# Output of a DFT surrogate for possibly hypothetical materials (not simulated directly)

Calculations on C15H15NO3 (P-6m2) with ML-r²SCAN+rVV10 yield a hole effective mass of 8.1 m_0.
With ML-HSE06 with spin-orbit coupling where it matters, averaged at 300 K, over all directions, we obtain for ordered ZnSe0.5S0.5 (P63mc) (carriers: holes) a direction-averaged hole mass from HSE06 of 0.80 m_0.
With ML-r2SCAN meta-GGA, we obtain for Sr16Nb7CdFe7O45 (I212121) a hole effective mass of 1.76 m_0.
Calculations on Cu2Ti6O13 (C2/m) with ML-r2SCAN meta-GGA yield a hole effective mass of 10.4 m_0.
With ML-r²SCAN+rVV10, we obtain for Ag2C6Se4I2·4H2O (P-1) a hole effective mass of 1.86 m_0.
With ML-r²SCAN+rVV10, we obtain for BaCaBiI (R-3m) a hole effective mass of 3.6 m_0.
Calculations on Cs4Ag2BiSb (Amm2) with ML-r²SCAN+rVV10 yield a hole effective mass of 2.39 m_0.
With ML-r²SCAN+rVV10, we obtain for Y2F2Br3Cl (P3m1) a hole effective mass of 1.84 m_0.
Calculations on Ra2SiO4 (C2) with ML-r2SCAN meta-GGA yield a hole effective mass of 6.2 m_0.
With ML-r²SCAN+rVV10, we obtain for In2SnBr6 (P-1) a hole effective mass of 1.51 m_0.
With ML-r²SCAN+rVV10, we obtain for K2Li4Mg2ReCl14 (Pnnm) a hole effective mass of 8.0 m_0.
Calculations on RbHgPuSe3 (Cmcm) with ML-r²SCAN+rVV10 yield a hole effective mass of 1.45 m_0.
With ML-r²SCAN+rVV10, we obtain for C21H30AgF6Ga (R3) a hole effective mass of 11.0 m_0.
With ML-r2SCAN meta-GGA, we obtain for KNaBaZnF6 (F-43m) a hole effective mass of 2.89 m_0.
With ML-r2SCAN meta-GGA, we obtain for AcSnIO6 (P312) a hole effective mass of 3.7 m_0.
With ML-r2SCAN meta-GGA, we obtain for KNb(PO4)2 (C2/c) a hole effective mass of 7.1 m_0.
With ML-r²SCAN+rVV10, we obtain for Rb2Pb3Cl8 (C2/m) a hole effective mass of 5.7 m_0.
Calculations on Ba3Na3Al5O12 (P-31c) with ML-r2SCAN meta-GGA yield a hole effective mass of 6.0 m_0.
With ML-r²SCAN+U, we obtain for TlInIrO6 (P312) a hole effective mass of 2.87 m_0.
With ML-r2SCAN meta-GGA, we obtain for CsPu(SbO4)2 (P-3) a hole effective mass of 9.2 m_0.
With ML-r2SCAN meta-GGA, we obtain for PrAlO3 (Pnma) a hole effective mass of 2.11 m_0.
With ML-r²SCAN+U, we obtain for Rb2NaTaO4 (P21/m) a hole effective mass of 8.5 m_0.
Calculations on CaThV2O8 (C2/c) with ML-r²SCAN+U yield a hole effective mass of 4.2 m_0.
Calculations on H35C28SN3O11 (P-1) with ML-r²SCAN+rVV10 yield a hole effective mass of 14.3 m_0.